Estimated by a model fitted to DFT

When a pair made of scandium replacing silicon and gold replacing silicon (Sc_Si–Au_Si) in 4H-SiC is calculated with ML-estimated HSE06, the pairing energy for neutral defects (isolated defects minus complex) is 0.5 eV.
We ran ML-estimated HSE06 on a pair made of potassium replacing silicon and boron replacing hafnium (K_Si–B_Hf) in HfSiO₄ (space group I4₁/amd) and found that its pairing energy for B_Hf′ + K_Si′′′ -> (B_Hf–K_Si)′′′′ (isolated defects minus complex) is 0.79 eV.
We ran estimated HSE06 on Mg on Ga's site next to interstitial O in zinc-blende GaAs (space group F-43m) and found that its pairing energy for Mg_Ga′ + Oᵢ× -> (Mg_Ga–Oᵢ)′ (isolated defects minus complex) is 0.3 eV.
When a pair made of copper at an interstitial site and bromine replacing oxygen (Cuᵢ–Br_O) in ordered Hf₀.₅Zr₀.₅O₂ (space group Pc) (ordered mixed crystal) is calculated with surrogate HSE06, the pairing energy for Br_O× + Cuᵢ′ -> (Br_O–Cuᵢ)′ (isolated defects minus complex) is 0.72 eV.
When a pair made of zirconium replacing aluminum and silver replacing aluminum (Zr_Al–Ag_Al) in sapphire (Al₂O₃) is calculated with estimated HSE06, the pairing energy for Ag_Al× + Zr_Al• -> (Ag_Al–Zr_Al)• (isolated defects minus complex) is 0.48 eV.
When a pair made of carbon at an interstitial site and carbon replacing nitrogen (Cᵢ–C_N) in beta-Si₃N₄ is calculated with ML-estimated HSE06, the pairing energy for C_N• + Cᵢ• -> (C_N–Cᵢ)•• (isolated defects minus complex) is 2.05 eV.
We ran surrogate HSE06 on a pair made of scandium replacing tungsten and carbon replacing tungsten (Sc_W–C_W) in 2H-WSe₂ (space group P6₃/mmc) and found that its pairing energy for C_W′ + Sc_W′′ -> (C_W–Sc_W)′′′ (isolated defects minus complex) is -0.07 eV.
We ran surrogate HSE06 on a pair made of carbon at an interstitial site and niobium replacing titanium (Cᵢ–Nb_Ti) in rutile (TiO₂) and found that its pairing energy for neutral defects (isolated defects minus complex) is 0.48 eV.
We ran ML-estimated HSE06 on Sn on Si's site next to interstitial vanadium (V, which isn't a vacancy) in diamond cubic Si (space group Fd-3m) and found that its pairing energy for Sn_Si× + vanadiumᵢ× -> (Sn_Si–vanadiumᵢ)× (isolated defects minus complex) is 0.12 eV.
We ran surrogate HSE06 on a pair made of lithium at an interstitial site and titanium replacing gallium (Liᵢ–Ti_Ga) in beta-Ga₂O₃ and found that its pairing energy for Ti_Ga• + Liᵢ• -> (Ti_Ga–Liᵢ)•• (isolated defects minus complex) is -0.38 eV.
When a pair made of scandium replacing boron and chlorine replacing nitrogen (Sc_B–Cl_N) in hexagonal BN is calculated with surrogate HSE06, the pairing energy for neutral defects (isolated defects minus complex) is 1.7 eV.
We ran estimated HSE06 on a pair made of chlorine at an interstitial site and a vacancy on the oxygen sublattice (Clᵢ–V_O) in periclase (MgO) and found that its pairing energy for Fermi energy at mid-gap (isolated defects minus complex) is 2.09 eV.